Approximate values: calculated results with some random noise added.

With exchange and correlation described by approximate DFT (r2SCAN), the migration barrier in all three dimensions for interstitial Ru diffusion in cadmium telluride (CdTe) (charge state 0, unpaired electrons: 2) (remark: The search reached its limit of time before it had tried every likely hop, so a lower path is likelier than usual) is about 0.54 eV.
Property: ΔE_m ([0 1 0] direction); system: interstitial Ge diffusion in orthorhombic yttrium trifluoride (charge state +4); approximate DFT (r2SCAN) value: about 2.14 eV.
System: migration of the Cl_O–V_O pair in rhombohedral lanthanum aluminum oxide (charge state +1) (remark: The final single points moved r2SCAN's barrier by +0.20 eV, so it depends on the k-points, or on which electronic state a run finds); functional: approximate hybrid DFT (HSE06); migration barrier at least along [1 1 0]: 3.76 eV.
If approximate DFT (r2SCAN) is used for migration of the As_N–V_N pair in orthorhombic disilicon dinitride oxide (charge state +1) (remark: The program warned of excitonic_instability at the lowest form or on the highest hop, so an electronic state may not be the lowest; At the highest saddle the closed shell isn't the lowest electronic state), the resulting ΔE_m ([0 0 1] direction) is about 4.65 eV.
Density functional theory with approximate hybrid DFT (HSE06) puts the migration barrier in all three dimensions for interstitial Mo diffusion in bixbyite indium sesquioxide (charge state +6) (remark: r2SCAN's barrier changed by -0.56 eV from the smaller supercell to the larger, so it may not be converged in the cell's size; In r2SCAN another form that isn't compact lies up to 0.7 eV below the one that the barrier counts from; The lowest form's or the saddle's largest moves, in the smaller cell and then in HSE06, add up to over 0.8 Å, so HSE06's value is less sure) at about 1.48 eV.
For interstitial S diffusion in tetragonal strontium titanium oxide (charge state +2), we find the approximate DFT (r2SCAN) migration barrier in all three dimensions to be 1.04 eV.
For migration of the Mn_Ta–V_Ta pair in rock salt tantalum monocarbide (remark: The lowest form has the vacancy as far from the guest as the definition allows, so they may repel, and be kept together only by the definition), the migration barrier in all three dimensions expected from approximate DFT (r2SCAN) is 4.46 eV.
